{"compound": "CsCrTiS₄", "space_group": "Cm", "method": "ML-HSE06", "ε∞": 7.12}
{"compound": "Ga₁₂Sb₁₄Te₇₄ glass (at.%)", "method": "ML-HSE06", "remark": "a learned potential made the glass", "predicted band gap (tail states excluded) [eV]": 1.20}
{"compound": "Al₂(AsO₄)(OH)₃", "space_group": "C2/m", "method": "ML-r²SCAN", "mh* [mₑ]": 4.1}
{"compound": "crystalline Ti3NbN4 on amorphous SiO2", "method": "ML-r²SCAN", "remark": "a learned potential made the glass", "unrelaxed work of adhesion [J m-2]": 0.77}
{"compound": "Ta₂O₅(100)/CaSnF₆(011̄2) interface", "method": "ML-r²SCAN+rVV10 with HSE06 band edges", "valence-band edge of Ta₂O₅ above that of CaSnF₆ [eV]": 2.84}
{"compound": "Cd₂HfO₄", "space_group": "P4₁22", "method": "ML-r²SCAN, quasi-harmonic to first order", "direction-averaged linear expansion coefficient αL(300 K) computed with the r2SCAN functional [10⁻⁶/K]": 5.6}
{"compound": "hexagonal MoTe₂(0001)/SrTiO₃(100) interface", "method": "ML-r²SCAN+rVV10 with HSE06 band edges", "valence-band edge of MoTe₂ above that of SrTiO₃ [eV]": 1.69}
{"compound": "RbNi(CN)2Br", "space_group": "I4/mmm", "method": "ML-r²SCAN", "electron effective mass [mₑ]": 5.9}